Surrogate-model predictions

The Lu_Hf-O_i complex in baddeleyite-type HfO2 was studied in ML-predicted HSE06, where its binding energy (positive if they attract) (between neutral defects) equals 1.04 eV.
The In_Al-Mg_Al pair in α-Al2O3 was studied in ML-HSE06, where its stabilization energy of the pair in In_Al(0) + Mg_Al(-1) → In_Al–Mg_Al(-1) equals 0.02 eV.
Within surrogate r2SCAN, interstitially diffusing P in charge state +3 in WSe2 (P63/mmc) (bulk 2H) is found to have a migration barrier of 1.55 eV.
Substitutional Ga on the Al sublattice next to Nb on the Al site in wurtzite AlN (P63mc) was studied in ML-predicted HSE06 (remark: shallow levels aren't counted), where its +1/0 level relative to the VBM equals 3.85 eV.